Within ML-r²SCAN+rVV10 with HSE06 band edges, the tetragonal PrOI (001)/cubic CdS (100) interface (remark: 4f levels left out) is found to have a valence offset (film less substrate) of -0.95 eV.
The (110) surface plane of rubidium mercury tin telluride Rb2HgSnTe4 (I-42m) was studied in ML-BEEF-vdW, on RPBE's structures, where its adsorption energy of H by BEEF-vdW equals 0.84 eV.
Within ML-HSE06 + spin-orbit coupling, In0.1875Ga0.8125As/InP on InAs(001) (remark: this method failed a lab check) is found to have a hole barrier from the first layer into the second of 0.52 eV.
Within ML-HSE06, Ba3CuSb2O9 (P63/mmc) is found to have an electronic permittivity of 3.98.
Within ML-r²SCAN and r²SCAN+rVV10, Sr$_{3}$BrCl$_{5}$ (C2/m) is found to have an electronic permittivity of 2.77.
Within ML-r²SCAN+rVV10 with HSE06 band edges, the monoclinic AlGa$_{3}$N$_{4}$ (010) [wurtzite (11-20)]/orthorhombic MgB$_{7}$ (001) interface is found to have a valence offset (film less substrate) of -1.39 eV.
Rb2TlVFe3Cl15 (P-1) was studied in ML-r²SCAN+U+rVV10 and HSE06, where its electronic permittivity equals 3.19.
Within ML-r²SCAN with HSE06's shift, amorphous Hf68Nb32 oxide (remark: a learned potential made the glass; this method failed a lab check) is found to have an estimated Tauc gap of 4.34 eV.
Zr$_{2}$O$_{3}$Te (R32) was studied in ML-HSE06, where its electronic permittivity equals 7.44.
ScAu/AlP (110) was studied in ML-r²SCAN with HSE06 band edges (remark: this method failed a lab check), where its electron barrier equals 0.46 eV.
The $\mathrm{V_{O}}$ defect in BaSr$_{4}$La$_{2}$O$_{8}$ (I4/mmm) was studied in ML-r²SCAN with HSE06 band edges (remark: further charges may be stable), where its transition level above valence band (+1/0) equals 3.89 eV.
SrCr2SiS5 (P21/c) was studied in ML-r2SCAN, where its formation energy equals -1.22 eV per atom.
Within ML-r²SCAN with HSE06 band edges, ScAs/Si (111) (remark: this method failed a lab check) is found to have an electron barrier of 0.30 eV.
Within ML-r²SCAN+rVV10, a neutral Mn vacancy in Zr2MnNi6S21 (Cmcm) (Mn-rich) is found to have a formation energy of 3.45 eV.
Within ML-r²SCAN+rVV10, the (10-1) surface of Y3CuSi3 (C2/m) is found to have a work function of 3.14 eV.
Within ML-r²SCAN+rVV10 with HSE06 band edges, cubic LaRu$_{2}$ (100)/cubic BP (110) (remark: this method failed a lab check) is found to have an electron barrier of 1.29 eV.